Values estimated by a neural network for possibly hypothetical materials (not first-principles results)

ML-r2SCAN with HSE06 band edges run on HfPd3 deposited on GaN(000-1) (remark: this method failed a lab check) finished: electron barrier = 1.12 eV
ML-DFT-r2SCAN run on Y2Ta3TiBe2C [P-43m], (110) surface finished: adsorption energy of H by r2SCAN = -1.22 eV
ML-DFT-r2SCAN run on amorphous Si-Zr-O-N (cation ratio Si:Zr = 90:10, N/(N+O) = 0.51) (remark: a learned potential made the glass) finished: static dielectric constant = 7.6
ML-r2SCAN+rVV10 run on amorphous In47W26Si21Sn6 oxide (remark: a learned potential made the glass) finished: density = 5.85 g/cm³
ML-r2SCAN on a learned potential's paths run on LaZnCuPd [P-6, hexagonal], La interstitial migration, path: the easiest finished: migration barrier = 0.69 eV
ML-r2SCAN+rVV10 run on Bi3Pb6Te2Se7 [P-31m], (2-1-11) surface finished: surface energy = 0.39 J/m2
an ML model of a dielectric-dependent hybrid with spin–orbit coupling run on Sr0.5Pb0.5SnO3/LaYO3 on BaSnO3(001) (remark: this method failed a lab check) finished: electron barrier from the first layer into the second = 3.32 eV
ML-r2SCAN with HSE06's shift run on amorphous TiTaNbOx (Ti:Ta:Nb = 46:31:23) (remark: a learned potential made the glass; this method failed a lab check) finished: predicted Tauc gap = 4.17 eV
ML-r2SCAN+rVV10 run on Ti8As2S9 (100) [C2/m, monoclinic] finished: surface energy = 0.60 J/m2
ML-DFT-HSE06 run on TlMoO4F [C2/m, monoclinic] finished: predicted band gap = 4.16 eV
ML-DFT-r2SCAN run on Au, dilute solid solution of silicon finished: heat of solution from its element = 0.98 eV
ML-DFT-r2SCAN run on ordered In0.2Ga0.4Al0.4Sb [C2, monoclinic] finished: electronic permittivity by r2SCAN = 12.8
ML-DFT-r2SCAN run on Ru13Ge3 [Pm-3m], (110) surface finished: surface energy = 2.20 J/m2
ML-DFT-r2SCAN run on Ba2LaAuO6 [Pa-3, cubic] finished: electronic permittivity by r2SCAN = 5.14
ML-DFT-r2SCAN run on B20-type MnGe (100) finished: surface energy = 0.95 J/m2
ML-DFT-r2SCAN run on TaMn [Pm-3m, cubic], Ta–Mn exchange defect, charge: 0 finished: energy to exchange two nearby atoms = 2.81 eV